Estimates, from a fitted model

Columns: ML-estimated incompressibility [GPa]; ML-estimated Debye temperature Θ_D [K]
Bi1.9Sb0.1Te3, 35.1, 161
AgLaSi2, 92, 366
Co0.03Ir0.97O2, 297, 435
Ta0.45W0.55, 259, 313
Y3Cl2Te, 54, 244
CsGaSiSe4, 18.8, 170
Co(IO3)3, 35.0, 254
RbAg3(RhO3)2 [C2/m], 85, 221
Pd3Bi2, 105, 169
DyH3 (dysprosium(III) hydride), 89, 428
Ni3Mo3C, 296, 485
Sc0.36Zr0.64F3.5, 69, 451
EuWS4 [I41/a], 36.3, 201
KEu(CoAs)4, 47.0, 241
TmS0.4Se0.6, 95, 238
CsCPO, 14.8, 147
Au1.9P0.1, 157, 152
Na2Ni3H8Se4O16, 45.9, 396
CsScF4, 40.8, 291
Sc3Al4GaO12, 206, 769
MnIr3, 273, 381
NaMn3Co3HF20, 31.5, 332
SrY2Ga2, 46.0, 247
LaPt3B, 163, 261
Tc0.25W0.75P3, 187, 555
Ir0.36Rh0.64, 299, 462
Si0.95C0.05Cr2O4, 100, 571
Ge4In3, 53, 225
Y3V8Mn, 99, 275
TiP2S7, 12.4, 215
CuSi16Ge7, 84, 454
BaZn3Ti4O12, 161, 518